Surrogate-model predictions

1. β-Ga2O3 (C2/m), Sr on Ga's site next to interstitial Ga: ML-estimated HSE06 binding energy Eb for Sr_Ga[−] + Ga_i[3+] ⇌ (Sr_Ga-Ga_i)[2+] (isolated defects minus complex) 1.67 eV
2. GaN, V_Ga–C_i complex: surrogate HSE06 binding energy Eb for Fermi energy at the conduction band edge (isolated defects minus complex) 2.64 eV
3. 2H-WSe2, C_Se–V_Se complex: ML-HSE06 (remark: shallow levels aren't counted) acceptor ionization energy (0/−) 0.84 eV
4. MgO, Zn_Mg–C_i complex: ML-predicted HSE06 binding energy Eb for Fermi energy at the valence band edge (isolated defects minus complex) -0.3 eV
5. cubic Sc2O3 (Ia-3), Ti_Sc–W_Sc complex: estimated HSE06 binding energy Eb for Ti_Sc[+] + W_Sc[2+] ⇌ (Ti_Sc-W_Sc)[3+] (isolated defects minus complex) -0.26 eV
6. Al2O3 (R-3c), As migration by the vacancy mechanism, corundum, on O's site, paired with a vacancy of O, charge +1: ML-predicted HSE06 migration barrier 3.07 eV
7. monoclinic ZrO2 (P21/c), Cu_i–Ni_i complex: estimated HSE06 binding energy Eb for Fermi level at the host's own trapped hole's level (isolated defects minus complex) -1.24 eV
8. SiGe (F-43m), C migration by the interstitial mechanism, ordered zinc-blende, charge -1: surrogate r2SCAN migration barrier 0.72 eV
9. zinc-blende GaAs (F-43m), Ga on As's site next to Hf on Ga's site: surrogate HSE06 binding energy Eb for Ga_As[−] + Hf_Ga[+] ⇌ (Ga_As-Hf_Ga)[0] (isolated defects minus complex) 0.61 eV
10. wurtzite AlN (P63mc), Hf on Al's site next to interstitial Li: estimated HSE06 (remark: shallow levels aren't counted) acceptor ionization energy (0/−) 5.23 eV
11. Si, Ba–vacancy pair moving on the Si sublattice, 2+ charge state: ML-estimated r2SCAN migration barrier 2.32 eV
12. wurtzite ZnO (P63mc), C on O's site next to C on Zn's site: ML-predicted HSE06 binding energy Eb for C_O[−] + C_Zn[+] ⇌ (C_O-C_Zn)[0] (isolated defects minus complex) 3.14 eV
13. monoclinic HfO2 (P21/c), vacancy of O next to interstitial Cr: ML-predicted HSE06 binding energy Eb for V_O[2+] + Cr_i[4+] ⇌ (V_O-Cr_i)[6+] (isolated defects minus complex) -1.37 eV
14. β-Si3N4, As_Si–Ta_Si complex: ML-predicted HSE06 binding energy Eb for Fermi energy at the valence band edge (isolated defects minus complex) -0.47 eV
15. α-quartz SiO2 (P3221), Si on O's site next to interstitial Cr: estimated HSE06 binding energy Eb for Fermi energy at the valence band edge (isolated defects minus complex) -1.29 eV
16. CdTe, B_Cd–Nb_Cd complex: estimated HSE06 binding energy Eb for B_Cd[+] + Nb_Cd[0] ⇌ (B_Cd-Nb_Cd)[+] (isolated defects minus complex) 0.09 eV
17. zircon-type HfSiO4, N_O–K_i complex: ML-HSE06 (remark: shallow levels aren't counted) (6+/5+) charge transition level below the CBM 6.74 eV
18. orthorhombic NiSi, Hf–vacancy pair moving on the Ni sublattice: surrogate r2SCAN migration barrier 2.45 eV
19. h-BN (P63/mmc), Si_B–Ta_B complex: ML-HSE06 (remark: shallow levels aren't counted) (−/2−) charge transition level above the VBM 5.53 eV
20. α-quartz GeO2, N_i migration, 3- charge state: ML-r2SCAN migration barrier 1.56 eV
21. La2O3 (P-3m1), Sr migration by the interstitial mechanism, hexagonal, charge +2: surrogate r2SCAN migration barrier 1.42 eV
22. anatase TiO2 (I41/amd), F on O's site next to S on O's site: ML-predicted HSE06 (remark: shallow levels aren't counted) (8+/7+) charge transition level above the VBM 0.36 eV
23. ZnSe, In_Zn–La_Zn complex: ML-HSE06 binding energy Eb for In_Zn[+] + La_Zn[+] ⇌ (In_Zn-La_Zn)[2+] (isolated defects minus complex) -0.28 eV
24. rhombohedral perovskite LaAlO3, In_La–Mo_La complex: surrogate HSE06 binding energy Eb for In_La[0] + Mo_La[3+] ⇌ (In_La-Mo_La)[3+] (isolated defects minus complex) 0.22 eV